Estimated by a model fitted to DFT

| Compound | Theory | Remark | Work of separation [J/m²] |
|---|---|---|---|
| hexagonal Co(0001) deposited on HgPo(100) | ML-estimated r2SCAN+rVV10 | - | 2.07 |
| LaGa₂(10-11) deposited on Li₂O(111) | ML-estimated r2SCAN+rVV10 | this method failed a lab check: work of separation | 0.62 |
| GeSb₂Te₄(0001) deposited on Sc₂S₃(001) | ML-estimated r2SCAN+rVV10 | - | 0.39 |
| Pt₂Ge(10-10) deposited on SrAu₂O₄(112) | ML-estimated r2SCAN+rVV10 | this method failed a lab check: work of separation | 2.61 |
| Ag(111)–MgB₂(10−11) interface | ML-estimated r2SCAN+rVV10 | this method has passed no lab check, and failed one on pairs that react | 1.9 |
| VH₂(111) deposited on FeNi₃(110) | ML-estimated r2SCAN+rVV10 | - | 3.57 |
| AgGaTe₂(101) deposited on SrS(100) | ML-estimated r2SCAN+rVV10 | - | 0.34 |
| Ti₂O₃(01-12) deposited on AlGa₃N₄(010) [wurtzite (11-20)] | ML-estimated r2SCAN+rVV10 | this method failed a lab check: work of separation | 2.79 |